* YLu4Ta2ReTc [P3m1]: ML-DFT-r2SCAN R(633 nm) 53.1 %
* FrH [Fm-3m]: ML-r2SCAN+rVV10 and r2SCAN hole Fröhlich coupling constant 2.31
* Cs7RbFe4Cl16 [I4/mmm]: ML-r2SCAN+U atomic volume 31.3 A^3/atom
* BaGd2Sm2O7 [P42/mnm]: ML-r2SCAN and HSE06 birefringence 0.016
* Zn8Mg2Ga [C2/m]: ML-DFT-r2SCAN ρ_0λ along the best axis 9.0 ×10⁻¹⁶ Ω m²
* C17H9Br2NO3Zn [P-1]: ML-r2SCAN+rVV10 electron DOS effective mass 6.6 m_0
* V3Ru2 [I4/mmm]: ML-DFT-r2SCAN first-moment Debye temperature 390 K
* Sc2AlGe [P21/m]: ML-DFT-r2SCAN 66 component of the elastic stiffness tensor in Voigt notation 62.0 GPa
* AgYb2Cl5 [C2/c]: ML-DFT-r2SCAN zero-point energy correction 23.5 meV atom⁻¹
* Al2SnO4F2 [Pnma]: ML-DFT-r2SCAN atomization energy per atom 5.53 eV/atom
* hafnium zirconium phosphorus oxide glass (Zr/(Hf+Zr+P) = 0.34, P/(Hf+Zr+P) = 0.09): ML-r2SCAN+rVV10 (remark: a learned potential made the glass) average cation coordination 6.23
* Al2NbWO4Cl8 [P-1]: ML-r2SCAN+U electron DOS effective mass 10.9 m_0